# Values estimated by a neural network (not simulated directly)

cubic YMg (110)/orthorhombic YF<sub>3</sub> (010) stack by ML-r2SCAN+rVV10 (remark: this method failed a lab check) -> work of separation (WoS) 0.78 J m-2
MgCu2-type YPt<sub>2</sub> (100)/cubic SrS (100) stack by ML-r2SCAN+rVV10 (remark: this method failed a lab check) -> work of separation (WoS) 1.16 J m-2
Fm-3m HfO2(111) on R-3 NaBiO3(0001) by ML-r2SCAN+rVV10 (remark: this method failed a lab check) -> work of separation (WoS) 0.41 J m-2
R-3 ZnPdF6(0001) on Fm-3m MgO(100), fit 2 by ML-r2SCAN+rVV10 (remark: this method failed a lab check) -> work of separation (WoS) 0.96 J m-2
hexagonal WN (0001)/B1 CdSe (100) stack by ML-r2SCAN+rVV10 (remark: this method failed a lab check) -> work of separation (WoS) 2.69 J m-2
body-centered cubic K (110)/rhombohedral RbNdO<sub>2</sub> (10-14) stack by ML-r2SCAN+rVV10 (remark: this method failed a lab check) -> work of separation (WoS) 0.23 J m-2
monoclinic ZnV<sub>2</sub>O<sub>6</sub> (10-1)/cubic CdTe (110) stack by ML-r2SCAN+rVV10 (remark: this method failed a lab check) -> work of separation (WoS) 0.27 J m-2
hexagonal CdSe (0001)A/hexagonal Zr (0001) stack by ML-r2SCAN+rVV10 (remark: this method failed a lab check) -> work of separation (WoS) 2.44 J m-2